Surrogate-model predictions for known or invented materials

We ran ML-r2SCAN+U on tetragonal Mg5Mn3As2Pb3O19 [P-4] and found that its electron band mass is 0.72 m0.

When the SrHfO3/PbZrxHf1−xO3 (x = 0.5) heterojunction, pseudomorphic on BaSnO3(001) is calculated with an ML model of a dielectric-dependent hybrid with spin–orbit coupling (remark: this method failed a lab check), the conduction-band edge of PbZr0.5Hf0.5O3 above that of SrHfO3 is -1.70 eV.

We ran ML-r2SCAN+rVV10 on monoclinic BiIn2SbS6 [Cm] and found that its formation enthalpy is -0.54 eV/atom.

When iodine incorporated on the tellurium sublattice (ITe) in tetragonal cesium silver telluride (CsAg5Te3) [P42/mnm] (in the growth regime where the defect forms most readily) is calculated with ML-r2SCAN+rVV10 with HSE06 band edges (remark: further charges may be stable), the formation energy for E_F in the middle of the band gap is 0.79 eV.

We ran ML-r²SCAN on tetragonal scandium silver telluride (Sc3Ag3Te4) [P-421m] and found that its bare plasma frequency ω_pl is 1.56 eV.

When a neutral vacant germanium site (VGe) in hexagonal Zr4GeSi3 [P-6m2] (in the germanium-rich limit) is calculated with ML-r²SCAN, the formation enthalpy is 2.62 eV.

When LaAlSe3 [Pm] is calculated with ML-r2SCAN+rVV10, the hole eff. mass is 0.77 m0.

We ran ML-r²SCAN on orthorhombic holmium yttrium ruthenium boride (HoYRu2B4) [Pmn21] and found that its formation enthalpy is -0.62 eV/atom.